Rough figures, taken from calculations and perturbed at random.

Approximate r2SCAN meta-GGA migration barrier along [0 1 0] for interstitial As diffusion in ordered crystalline indium gallium zinc oxide (+3 charge state): 1.1 eV.
The approximate HSE06 hybrid DFT data give the E_mig within the (0 0 1) plane for interstitial As diffusion in hexagonal lanthanum sesquioxide (-1 charge state) (remark: The lowest form's or the saddle's largest moves, in the smaller cell and then in HSE06, add up to over 0.8 Å, so HSE06's value is less sure) as 0.4 eV.
According to approximate HSE06 hybrid DFT, the E_mig within the (0 0 1) plane for diffusion of the Ge_Si-V_Si complex in 4H-carborundum (-2 charge state, unpaired electrons: 2) equals 3.16 eV.
For reference, the approximate HSE06 hybrid DFT 3D migration barrier for diffusion of the Mg_Ga-V_Ga complex in gallium(III) antimonide (GaSb) (-4 charge state) (remark: The guest and the vacancy have formal charges of one sign, so they may repel, and be kept together only by the definition; In r2SCAN a form with the empty site further from the guest, or the host further rearranged, lies up to 0.1 eV below the lowest compact form; The r2SCAN search in 128 sites also met a path whose top is at only about 1.6 eV) is 1.54 eV.
Evaluating the 3D migration barrier for diffusion of the N_C-V_C complex in diamond-cubic carbon (neutral, unpaired electrons: 1) with approximate r2SCAN meta-GGA gives 5.5 eV.
The approximate HSE06 hybrid DFT functional places the migration barrier along [0 0 1] for interstitial Al diffusion in β-gallium sesquioxide (+3 charge state) at about 1.2 eV.
Within the approximate r2SCAN meta-GGA approximation, the 3D migration barrier for diffusion of the Sc_Mg-V_Mg complex in magnesium monoxide (MgO) (-1 charge state) takes the value about 2.7 eV.
When interstitial Si diffusion in zinc-blende boron monoarsenide (+2 charge state) (remark: In r2SCAN a form with the displaced host atom further from the guest, or the host further rearranged, lies up to 0.8 eV below the lowest compact form) is treated with approximate HSE06 hybrid DFT, the 3D migration barrier is 1.4 eV.
Q: What is the approximate r2SCAN meta-GGA migration barrier along [0 1 0] for interstitial W diffusion in ordered crystalline indium gallium zinc oxide (+4 charge state) (remark: In r2SCAN a form with the displaced host atom further from the guest, or the host further rearranged, lies up to 0.8 eV below the lowest compact form)? A: 1.66 eV.
